- CaMgOGa (space group P3, no. 143): ML-r2SCAN ρ_0λ product 41.8 ×10⁻¹⁶ Ω m²
- Fe3Rh3B2 (space group P21): ML-r2SCAN ρ_0λ product 22.7 ×10⁻¹⁶ Ω m²